compound  space group  system  theory  remark  result
YAu  Cmcm  -  ML-r2SCAN  -  ħω_p (r²SCAN) 3.96 eV
Lu5Cd3Ge  C2/m  (110) surface  ML-r2SCAN  -  work function Φ 3.59 eV
SnMgAs₂  I4̄2d  temperature: 300  ML-r2SCAN  -  mean κ_lat at 300 K with no phonon–isotope scattering (r2SCAN phonon BTE) 14.1 W/mK
crystalline HfZrN2 on amorphous ZrO2  -  -  ML-r2SCAN  a learned potential made the glass  work per unit area to separate the interface without relaxation 2.41 J m⁻²
AlSiGa₂  P4/mmm  (100) slab  ML-RPBE  -  RPBE-calculated hydrogen adsorption energy ΔE_H* 0.14 eV
Cd (0001)/BaO (001) interface  -  -  ML-r²SCAN+rVV10  this method failed a lab check  W_sep 0.65 J m⁻²
Ba4Al6O12Te  I-43m  -  ML-r2SCAN  -  static dielectric constant 10.5
Y₅O₇Br  Cmce  -  ML-r²SCAN+rVV10  -  m_h* 3.17 m_0